# Neural-network predictions for possibly hypothetical materials (not first-principles results)

Compound & Functional & Remark & Electron barrier [eV] \\
\hline
Y3Au2 on InP (110) & ML-r2SCAN with HSE06 band edges & this method failed a lab check & 0.20 \\
NbNi3 on N-terminated diamond(001) & ML-r2SCAN with HSE06 band edges & this method failed a lab check & 3.38 \\
IrO2 on BeTe (001) & ML-r2SCAN with HSE06 band edges & this method failed a lab check & 2.46 \\
Ti3Pt5 on diamond (110) & ML-r2SCAN with HSE06 band edges & this method failed a lab check & 4.26 \\
ZrMo2 on GaAs (110) & ML-r2SCAN with HSE06 band edges & this method failed a lab check & 0.47 \\
ZrNi2Si2 on Si (110), with Te segregation & ML-r2SCAN with HSE06 band edges & this method failed a lab check & 0.26 \\
Nb on β-Ga2O3 (001) & ML-r2SCAN with HSE06 band edges & this method failed a lab check & 0.04 \\
Ni3Si on AlSb (110) & ML-r2SCAN with HSE06 band edges & this method failed a lab check & 0.86 \\
GdB6 on 6H-SiC (0001) & ML-r2SCAN with HSE06 band edges & this method failed a lab check; 4f levels left out & 0.29 \\
LaSi on 4H-SiC (000-1) & ML-r2SCAN with HSE06 band edges & this method failed a lab check & 2.07 \\
IrSn2 on diamond(111) & ML-r2SCAN with HSE06 band edges & this method failed a lab check & 4.24 \\
RhBi on AlN (10-10) & ML-r2SCAN with HSE06 band edges & this method failed a lab check & 3.22 \\
PdCoO2 on 4H-SiC (000-1) & ML-r2SCAN with HSE06 band edges & this method failed a lab check & 1.76 \\
GdB6 on diamond (110) & ML-r2SCAN with HSE06 band edges & this method failed a lab check; 4f levels left out & 4.33 \\
LaPd5 on F-terminated diamond (001) & ML-r2SCAN with HSE06 band edges & this method failed a lab check & 0.53 \\
Sc3Si5 on 6H-SiC (0001) & ML-r2SCAN with HSE06 band edges & this method failed a lab check & 0.92 \\
LaRh3 on Ge (110) & ML-r2SCAN with HSE06 band edges & this method failed a lab check & 0.64 \\
RhSn2 on 6H-SiC (000-1) & ML-r2SCAN with HSE06 band edges & this method failed a lab check & 1.22 \\
RhO2 on O-terminated diamond(001) & ML-r2SCAN with HSE06 band edges & this method failed a lab check & 3.05 \\
AuGa2 on O-terminated diamond (110) & ML-r2SCAN with HSE06 band edges & this method failed a lab check & 3.72 \\
TaGe2 on AlN (10-10) & ML-r2SCAN with HSE06 band edges & this method failed a lab check & 2.36 \\
YZn on Cd2SeTe (001) & ML-r2SCAN with HSE06 band edges & this method failed a lab check & -0.24 \\
Ta2Co on GaN (000-1) & ML-r2SCAN with HSE06 band edges & this method failed a lab check & 0.81 \\
ZrOs on F-terminated diamond (111) & ML-r2SCAN with HSE06 band edges & this method failed a lab check & 0.83 \\